Properties predicted by machine learning for real and hypothetical materials (not calculations)

the interface between PtSi and ZnO(10-10) was studied in ML-r²SCAN, where its interface energy equals 0.18 J/m².